Machine-learning estimates for materials that may not exist:

crystal, functional, remark, formation energy per atom [eV per atom]
74.6GeO2-15.5HfO2-3.6Bi2O3-6.2TiO2 glass (mol%), ML-r2SCAN+rVV10, a learned potential made the glass, -2.1
52In2O3-40ZnO-8Al2O3 glass (mol%), ML-r2SCAN+rVV10, a learned potential made the glass, -1.9
Si0.71B0.29O1.237N0.412 glass, ML-r2SCAN+rVV10, a learned potential made the glass, -2.3
non-crystalline W74P18Mg8, ML-r2SCAN, a learned potential made the glass, 0.2
amorphous Ti48La36Al16 oxide, ML-r2SCAN+rVV10, a learned potential made the glass, -3.5
33.1Na2O-59.2SiO2-7.7Ta2O5 glass (mol%), ML-r2SCAN+rVV10, a learned potential made the glass, -2.7
Si55N45 glass (2.512 g/cc), ML-r2SCAN+rVV10, a learned potential made the glass, -0.7
43.5ZrO2-17.6Ta2O5-34.1TiO2-4.7SiO2 glass (mol%), ML-r2SCAN+rVV10, a learned potential made the glass, -3.3
non-crystalline Ti77P15Al8, ML-r2SCAN, a learned potential made the glass, -0.4
amorphous Al54Si40Ni6 oxynitride with 9% N, ML-r2SCAN+rVV10, a learned potential made the glass, -2.8
amorphous Zr72Ti24Pb4 oxide, ML-r2SCAN+rVV10, a learned potential made the glass, -3.5
amorphous Si59Ca41 oxynitride with 44% N, ML-r2SCAN+rVV10, a learned potential made the glass, -2.3
In27Ge21S52 glass, ML-r2SCAN+rVV10, a learned potential made the glass, -0.4
amorphous Sn74Ge19Ag7 oxide, ML-r2SCAN+rVV10, a learned potential made the glass, -1.7
71.9SiO2-12.4P2O5-15.7ZrO2 glass (mol%), ML-r2SCAN+rVV10, a learned potential made the glass, -2.9
non-crystalline Fe34Co31B26Zr9, ML-r2SCAN, a learned potential made the glass, -0.1
51.9SnO2-40GeO2-8.1Ga2O3 glass (mol%), ML-r2SCAN+rVV10, a learned potential made the glass, -1.7
Hf15Sb26Te59 glass, ML-r2SCAN+rVV10, a learned potential made the glass, -0.2
amorphous Ge42As15S24Se19, ML-r2SCAN+rVV10, a learned potential made the glass, -0.1
amorphous Al65Ti35 oxide, ML-r2SCAN+rVV10, a learned potential made the glass, -3.3
Si22Se35Te43 glass, ML-r2SCAN+rVV10, a learned potential made the glass, -0.1
61.9Ta2O5-30.5HfO2-7.6Al2O3 glass (mol%), ML-r2SCAN+rVV10, a learned potential made the glass, -3.2
Si35Sb9Ge16Se40 glass, ML-r2SCAN+rVV10, a learned potential made the glass, -0.1
amorphous Mo66Zr34 oxynitride with 41% N, ML-r2SCAN+rVV10, a learned potential made the glass, -2.1
non-crystalline Ag25In75, ML-r2SCAN+rVV10, a learned potential made the glass, 0.0
C64Ga31N5 glass (2.924 g/cc), ML-r2SCAN+rVV10, a learned potential made the glass, 0.4
non-crystalline W85Y15, ML-r2SCAN, a learned potential made the glass, 0.5
50ZrO2-28HfO2-11.6La2O3-10.4Nb2O5 glass (mol%), ML-r2SCAN+rVV10, a learned potential made the glass, -3.6
C48B52 glass (3.122 g/cc), ML-r2SCAN+rVV10, a learned potential made the glass, 0.4
amorphous Si59B21Sn20 oxide, ML-r2SCAN+rVV10, a learned potential made the glass, -2.6
amorphous W66Co23B11, ML-r2SCAN, a learned potential made the glass, 0.3
amorphous Hf95Fe5 oxynitride with 55% N, ML-r2SCAN+rVV10, a learned potential made the glass, -2.5